{"compound": "ZnPdTeO6", "space_group": "P312", "method": "ML-DFT-HSE06", "net spin moment [μ_B/atom]": 0.000}
{"compound": "MgZn2P2", "space_group": "#164", "method": "ML-DFT-r2SCAN", "valence-band hole effective mass within the ab plane [m₀]": 0.61}
{"compound": "C4H16Cl2CuN4O8", "space_group": "#2", "method": "ML-r2SCAN+rVV10", "cohesive energy per atom [eV/atom]": 3.87}
{"compound": "SrPdSn2Ge", "space_group": "#44", "method": "ML-DFT-r2SCAN", "C12 [GPa]": 48}
{"compound": "NbTiNS", "space_group": "#187", "method": "ML-DFT-r2SCAN", "reflectivity for light of wavelength 633 nm [%]": 53.9}
{"compound": "Ra2Sr2PaS6", "space_group": "#47", "method": "ML-r2SCAN+rVV10 shifted to the HSE06 gap", "direct-transition absorption onset at α = 10 × 10⁴ cm⁻¹ [eV]": 4.26}
{"compound": "CuInGe2P4", "space_group": "#82", "method": "ML-r2SCAN+rVV10 and r2SCAN", "α_h": 0.099}
{"compound": "In2CoSb4Pt3", "space_group": "#11", "method": "ML-DFT-r2SCAN", "bare intraband plasma frequency ħω_p [eV]": 3.53}